Values estimated by a neural network (not simulated directly)

ML-r2SCAN+rVV10 with HSE06 band edges run on P4132 Ta3Al2C(100) on I4/mmm Bi2O2Se(103) (remark: this method failed a lab check) finished: ΦBn = -0.44 eV
ML-r2SCAN+rVV10 with HSE06 band edges run on hexagonal Ru(0001)/cubic Rb2PtCl6(111) (remark: this method failed a lab check) finished: ΦBn = 0.46 eV
ML-r2SCAN+rVV10 with HSE06 band edges run on cubic Sr3SnO(100)/orthorhombic GeSe(100), coincidence cell 2 (remark: this method failed a lab check) finished: ΦBn = 0.28 eV
ML-r2SCAN+rVV10 with HSE06 band edges run on I4/mcm CuAl2(110) on I-42d CuGaTe2(103) (remark: this method failed a lab check) finished: ΦBn = 0.81 eV